Machine-learning estimates, not calculations

crystal; method; separation work [J/m2]
cubic ZrN(100)/cubic AuZn(110) interface; ML-r²SCAN+rVV10; 2.02